Estimated by a model fitted to DFT

At the ML-predicted HSE level, interstitial Na next to interstitial vanadium (V, which isn't a vacancy) in diamond cubic Si in Fd-3m shows a binding energy (positive if they attract) (Na_i(+1) + vanadium_i(0) → Na_i–vanadium_i(+1)) of 0.34 eV.

According to ML-r2SCAN, vacancy-assisted Pt on N sites (with V_N) in TiN (rock-salt) has an energy barrier for diffusion (excluding formation) of 3.62 eV.

At the ML-HSE06 level, the nearest-neighbour pair of Ti occupying one W site and Co at an interstitial site in 2H-WSe2 shows a binding energy (attraction positive) for Ti_W(-2) + Co_i(+1) → Ti_W–Co_i(-1) of 1.03 eV.

According to ML-estimated HSE06, the As_Si substitutional defect with one Zn atom in place of a host Si atom as its nearest neighbour in alpha-quartz SiO2 in P3221 has a pair binding energy for a Fermi level at mid-gap of 2.43 eV.

At the surrogate HSE06 level, the +4 state of the interstitial Mn atom in monoclinic HfO2 shows a hopping barrier for long-range diffusion of 2.7 eV.

At the ML-predicted HSE06 level, Ga at a site normally held by O directly beside a single Na interstitial in α-Al2O3 shows a neutral binding energy of 4.8 eV.

According to ML-predicted HSE06, substitutional Ti on the Si site with an extra Fe atom between lattice sites as its nearest neighbour in 4H-SiC has a binding energy (positive if they attract) (Fermi level at the conduction band's bottom) of 0.79 eV.

At the ML-estimated r2SCAN level, vacancy-assisted Be on N sites (with V_N) in ZrN in Fm-3m (rock-salt) shows an energy barrier for diffusion (excluding formation) of 3.67 eV.

According to estimated HSE06, Zn on the In sublattice and a single Si atom replacing P side by side in zinc-blende InP has a binding energy of the +1 complex of 0.36 eV.

At the ML-predicted HSE06 level, F on Ge's site next to N on Ge's site in germanium shows a pair binding energy (F_Ge(+1) + N_Ge(-1) → F_Ge–N_Ge(0)) of 2.49 eV.

According to ML-estimated HSE06, Sn substituting Zr and migrating via a Zr vacancy in charge state -4 in tetragonal ZrO2 has a migration barrier of 3 eV.

According to ML-estimated HSE06, Sr at a Zn site beside Ga replacing a Zn atom in wurtzite ZnO has a charge-conserving binding energy for Ga_Zn(+1) + Sr_Zn(0) → Ga_Zn–Sr_Zn(+1) of 0.05 eV.

According to ML-estimated r2SCAN, S interstitial in the +1 charge state in AlAs in F-43m (zinc-blende) has a migration barrier of 1.37 eV.

According to ML-estimated HSE06, the S_N-Se_N pair in BN in F-43m has an energy gain upon S_N(+1) + Se_N(+1) → S_N–Se_N(+2) of -0.97 eV.

At the estimated HSE06 level, interstitial sodium beside an extra, interstitial chromium atom in zinc-blende ZnSe in F-43m shows a binding energy (positive if they attract) (between neutral defects) of 0.25 eV.

At the ML-HSE06 level, Mg at a site normally held by Al in the first coordination shell of P substituting for N in wurtzite AlN (remark: shallow levels aren't counted) shows a transition level for +4/+3 relative to the VBM of 0.44 eV.

According to ML-estimated HSE06, Al on Zr's site next to Mg on Zr's site in Hf0.5Zr0.5O2 in hafnia's polar orthorhombic form, with Hf and Zr in alternate (001) planes (remark: shallow levels aren't counted) has a (-1/-3) level measured from the valence band maximum of 1.74 eV.

According to ML-estimated HSE06, a single Na interstitial paired with the Re_In substitutional defect at nearest-neighbour distance in cubic In2O3 has a binding energy (positive if they attract) (Fermi level at the host's own trapped hole's level) of -1.33 eV.

At the ML-HSE06 level, As at a Te site beside Ag on the Cd site in zinc-blende CdTe (remark: shallow levels aren't counted) shows a thermodynamic charge transition level (-1/-2) from the valence band of 0.69 eV.

At the ML-estimated HSE06 level, the nearest-neighbour pair of Fe substituting for Mo and one Al atom in place of a host Mo atom in bulk 2H-MoS2 (remark: shallow levels aren't counted) shows a -2/-3 thermodynamic level below the CBM of 0.31 eV.

At the estimated HSE06 level, F substituting for O paired with a Ga interstitial in beta-Ga2O3 shows a binding energy (positive if they attract) (F_O(+1) + Ga_i(+1) + 2 e⁻ → F_O–Ga_i(0)) of 0.32 eV.

According to surrogate HSE06, interstitial F beside Li substituting for Ga in zinc-blende GaAs in F-43m has a complex binding energy, Li_Ga(-2) + F_i(+1) → Li_Ga–F_i(-1) of 1.23 eV.

According to ML-estimated HSE06, Mo at a site normally held by Ga in the first coordination shell of substitutional C on the Ga site in wurtzite GaN in P63mc has a binding energy (positive if they attract) (C_Ga(+1) + Mo_Ga(+3) → C_Ga–Mo_Ga(+4)) of -0.38 eV.

At the surrogate HSE06 level, the Sr-on-Y substitution next to interstitial O in cubic Y2O3 in Ia-3 shows a binding energy of the neutral pair of 0.9 eV.